# Properties predicted by machine learning for known or invented materials (not calculations)

Task: estimate the ML-r2SCAN+rVV10 result for ZrIn (Cmcm).
Answer: bulk modulus K 101 GPa

Q: What does ML-r2SCAN+U give for CoH$_2$As$_3$O$_{10}$ (P2$_1$/c)?
A: The bulk modulus K is 56 GPa.

Task: estimate the ML-r²SCAN result for CaCuTeO5 (C2/c).
Answer: bulk modulus K 109 GPa

Q: What does ML-r²SCAN give for Lu$_2$MgZnO$_5$ (Amm2)?
A: The bulk modulus K is 155 GPa.

Q: What does ML-r2SCAN+rVV10 give for RbCaHgCl$_5$ (C2/c)?
A: The bulk modulus K is 19 GPa.

Q: What does ML-r²SCAN give for CeHf$_2$Sc$_2$CO$_2$ (Cmcm)?
A: The bulk modulus K is 133 GPa.

Q: What does ML-r²SCAN give for SrCaMgZn (F-43m)?
A: The bulk modulus K is 27 GPa.

Task: estimate the ML-r²SCAN result for Ca$_2$FeH$_6$ (Fm$\bar{3}$m).
Answer: bulk modulus K 63 GPa

Q: What does ML-r2SCAN+rVV10 give for Bi$_2$MgNb$_2$O$_9$ (I4/mmm)?
A: The bulk modulus K is 136 GPa.

Q: What does ML-r²SCAN give for Ba$_4$Ca$_{12}$Cr$_2$Ag$_3$Pd$_2$Au (P4/mmm)?
A: The bulk modulus K is 26 GPa.

Task: estimate the ML-r²SCAN result for Cu$_7$Ag (Pmmm).
Answer: bulk modulus K 152 GPa

Q: What does ML-r2SCAN+rVV10 give for H$_{23}$C$_{23}$N$_9$O$_7$ (P$\bar{1}$)?
A: The bulk modulus K is 15 GPa.